formula & symmetry & system & functional & remark & result \\
\hline
(1 0 0) AgBa₂P surface & No. 225 & from the bulk band edges & ML-DFT-HSE06 & - & IP 3.01 eV \\
MnNiO₂ & No. 115 & temperature: 300 & ML-DFT-r2SCAN & - & average lattice thermal conductivity κL at room temperature without isotope scattering (Boltzmann transport equation, r2SCAN) 34 W/mK \\
amorphous Zn₀.₈Ge₀.₂O₁.₂/GaN interface & - & - & ML-r2SCAN with hybrid band edges & a learned potential made the glass; this method failed a lab check & ΔEc (insulator relative to the semiconductor) -0.12 eV \\
Mg₂TiO₄ (dimagnesium titanate) & No. 91 & N replacing O & ML-DFT-HSE06 & further charges may be stable & charge-state transition level (1+/0) referenced to the VBM 1.80 eV \\